Q: What does ML-r²SCAN give for the (011) surface of YPd3 (Pmmn)?
A: The surface energy γ is 1.53 J/m2.

Task: estimate the ML-DFT-LDA result for the (101) orthorhombic Li4Ti3TlO2 surface (Pmm2, No. 25).
Answer: surface energy γ 1.09 J/m2

Q: What does ML-r²SCAN give for the (112) surface of CsF3 (I4/mcm)?
A: The surface energy γ is 0.13 J/m2.

Task: estimate the ML-r2SCAN+rVV10 result for the (101) surface of Tl3YSe3 (P21/m).
Answer: surface energy γ 0.28 J/m2

Task: estimate the ML-r2SCAN+rVV10 result for the (100) monoclinic RbHf2S4 surface (P2_1/m, No. 11).
Answer: surface energy γ 0.41 J/m2

Q: What does ML-r2SCAN+rVV10 give for the (11-24) trigonal TlPbSbBr6 surface (P-31c, No. 163)?
A: The surface energy γ is 0.19 J/m2.

Task: estimate the ML-r2SCAN+rVV10 result for the (10-14) rhombohedral HgAl4P4Se surface (R3m, No. 160).
Answer: surface energy γ 0.98 J/m2

Q: What does ML-r2SCAN+rVV10 give for the (010) surface of Mn4In4Se5S5 (Cm)?
A: The surface energy γ is 0.65 J/m2.